{"formula": "a-(HfO2)0.639(Al2O3)0.19(Nb2O5)0.17", "xc": "ML-r2SCAN meta-GGA", "remark": "a learned potential made the glass", "total dielectric constant (electronic + ionic)": 17.2}
{"formula": "BeMoSiO6", "sg": "P1", "xc": "ML-HSE06 hybrid DFT", "predicted bandgap [eV]": 4.47}
{"formula": "Pd7Mn", "sg": "Fm-3m, No. 225", "xc": "ML-r2SCAN meta-GGA", "predicted bandgap [eV]": 0.00}
{"formula": "Cu(110) [Fm-3m]/AlGaN2(010) [Pmc21] [wurtzite (10-10)], coincidence cell 4", "xc": "ML-r²SCAN+rVV10", "remark": "this method failed a lab check", "work per unit area to separate the interface into two free surfaces [J m⁻²]": 2.14}